Formula  Theory  Remark  per-atom formation energy [eV per atom]
amorphous Si58Mg27La15 oxynitride with 63% N  ML-r²SCAN+rVV10  a learned potential made the glass  -1.9